Throughout this document, values are a machine-learned model's estimates of what the named functional would produce, not calculations or measurements. Some random noise has been added.

The value we adopt for the ML-estimated HSE06 pair binding energy (energy of the isolated neutral defects minus that of the neutral pair) of a single vacancy as a nearest neighbour of Ru substituting for Si in Si is 2.3 eV.
Checked the ML-estimated HSE06 binding energy (separated minus paired, all defects neutral) for a defect pair in SiGe, ordered as zinc blende (the real alloy is random) with Ru on the Ge sublattice next to a single Cr interstitial and got 1.9 eV.
Note on a single In atom replacing Ge and a single Pd interstitial in adjacent positions in the Ge (Fd-3m) lattice: pair binding energy (neutral charge states, negative if unbound) with ML-estimated HSE06 is 1.1 eV.
The ML-estimated HSE06 value of the cumulative binding energy for a vacancy with two Te and two Ga on neighbouring lattice sites in Si (Fd-3m) (remark: all defects neutral) is 7.97 eV.
We report the ML-estimated HSE06 neutral-pair binding energy (positive when the pair is more stable than its separate neutral parts) for Br substituting for Si and a single Ge atom replacing Si in adjacent positions in the silicon lattice as about 0.50 eV.
[ML-estimated HSE06] The interstitial detachment energy (cost of moving the added interstitial far from the cluster, all species neutral) for a single Fe interstitial added to a vacancy with four As on neighbouring lattice sites in Si (Fd-3m) is about 2.00 eV.
